Properties predicted by machine learning (not simulated directly)

When GeSn3Te4 (space group No. 166) is calculated with ML-r²SCAN+rVV10, the plasma frequency ωp is 1.00 eV.